Approximate values: calculated results with some random noise added.

Evaluating the metastable transition level below conduction band (+1/0) for a vacancy–P defect pair (V_Hf–P_Si) in HfSiO₄ (I4₁/amd, #141) (remark: the host may rearrange around P_Si–v_Hf(+1); P_Si–v_Hf can rearrange into a lower defect) with approximate HSE06 gives about 5.51 eV.
The short answer is that the approximate r2SCAN+rVV10 with HSE06 band edges conduction offset (film less substrate) for a film of cubic RuSi(100) on cubic SrTe(100) is -1.00 eV.
[approximate r2SCAN] The solute-vacancy binding energy (positive if they attract) for Al-vacancy-assisted migration of Al-site Zr in fcc Al is 0.11 eV.
Going by approximate dielectric-dependent hybrid with spin–orbit coupling, the hole barrier from the first layer into the second for LaAl0.5Sc0.5O3/KTaO3 on SrTiO3(001) should be about 0.35 eV.
The approximate r2SCAN value of the metastable transition level above valence band (0/-1) for a vacancy–F defect pair (V_Y–F_O) in C-type Y₂O₃ is 0.90 eV.
Within approximate HSE06, the partition energy (inside Ge less inside Si) for P_Ge or P_Si at the Ge/Si(111) interface (1.95×10¹⁴ cm⁻²) comes to about 0.39 eV.
Question: For VPd₂ on top of Ge(111) (remark: this method failed its lab check), what is the hole barrier in approximate r2SCAN with HSE06 band edges? Answer: 0.44 eV.
Next is Coᵢ diffusion in bixbyite Sc₂O₃ (charge state +3) (remark: r2SCAN's barrier changed by -0.30 eV from the smaller supercell to the larger, so it may not be converged in the cell's size; At the highest saddle the closed shell isn't the lowest electronic state; If the spin changes on the way, to 2 unpaired electrons, the barrier in r2SCAN in the smaller cell could be as low as 2.16 eV; If the spin changes on the way, to 4 unpaired electrons, the barrier in r2SCAN could be as low as 2.07 eV; If the spin changes on the way, to 4 unpaired electrons, the barrier in HSE06 could be as low as 1.94 eV), where approximate r2SCAN puts the migration barrier (in all three dimensions) at about 2.7 eV.
Turning to a Zn substitutional on Y in cubic Y₂O₃ (Ia3̄, #206) (remark: some electrons of Zn_Y(-3) may be the host's own), the approximate HSE06 metastable transition level below conduction band (-2/-3) amounts to -0.01 eV.
Q: What is the approximate r2SCAN+rVV10 with HSE06 band edges electron barrier for Al(001) on an YF₃(111) substrate? A: 3.12 eV.
In this work, the segregation energy from the bulk for B_Si at the a-Ti₀.₅₀Si₀.₅₀/Si contact (plane 5, site 2, 4 Si neighbours, sample 5) at the approximate r2SCAN (VASP, unrelaxed, k points: 4) level is about -0.5 eV.
The predicted lowest energy found relative to the nearest pair (charge -2, 4.37 Å apart) for Li on Al's site next to Y on Al's site in wurtzite AlN (P63mc), using approximate r2SCAN, is -0.05 eV.
The approximate r2SCAN+rVV10 with HSE06 band edges data give the electron barrier for a film of bcc Ta(110) on tetragonal LuVO₄(110) (remark: this method failed a lab check: a barrier's change between two metals on one substrate) as about 0.82 eV.
For a system consisting of interfacial As-site P in the Al₀.₅Ga₀.₅As/GaAs(001) heterostructure (1.56×10¹⁴ cm⁻²), the approximate HSE06 segregation energy (from the interior of GaAs) is about 0.00 eV.
With exchange and correlation described by approximate r2SCAN, the segregation energy per defect for a Σ27(115) grain boundary in Cu, second form, with S in hole 1 is about -0.44 eV.
The short answer is that the approximate r2SCAN segregation energy (from the interior of Si) for Sb in place of Ge or Si at the interface of Si0.5Ge0.5 on Si(111) (1.95×10¹⁴ per cm²) (remark: the alloy is an ordered stand-in) is 0.0 eV.
The table lists the approximate HSE06 binding energy (positive if they attract) (Fermi level at the valence band's top) for a Zn–Ga defect pair (Zn_Ga–Ga_Sb) in zincblende GaSb (F4̄3m, #216) (remark: Ga_Sb(0) may not be converged) as about 0.45 eV.
The approximate r2SCAN upper bound on the migration barrier (in all three dimensions) for Fᵢ diffusion in rutile TiO₂ (charge state +1) (remark: At the highest saddle the closed shell isn't the lowest electronic state) is about 2.78 eV.
